## monoclinic Ni4GeSi3 in Pm, monoclinic
ML-r2SCAN results
R(650 nm): 50.7 %

## cubic LaO12Ga in Fm-3c, cubic
ML-r2SCAN results
R(650 nm): 6.4 %

## hexagonal Ga4AgFe3Y2 in P-62m, hexagonal
ML-r2SCAN results
R(650 nm): 57.2 %

## hexagonal Pd6Ca2Sb3 in P-62m, hexagonal
ML-r2SCAN results
R(650 nm): 55.5 %

## tetragonal Al2InTi in P4/mmm, tetragonal
ML-r2SCAN results
R(650 nm): 48.8 %

## rhombohedral Sn4Si in R-3m, rhombohedral
ML-r²SCAN+rVV10 results
R(650 nm): 69.0 %

## Sr3Si4Sn4 in Cm
ML-r2SCAN results
R(650 nm): 49.5 %

## BaPdHf3 in I4mm
ML-r2SCAN results
R(650 nm): 53.6 %

## orthorhombic AuPd7AlZr3 in P222, orthorhombic
ML-r2SCAN results
R(650 nm): 51.2 %

## hexagonal GaCuPd in P-6m2, hexagonal
ML-r2SCAN results
R(650 nm): 61.0 %

## ScSiGa5 in P4/mmm
ML-r2SCAN results
R(650 nm): 72.2 %

## hexagonal Au2Pd14Zn2MnMg4 in P-6, hexagonal
ML-r2SCAN results
R(650 nm): 61.1 %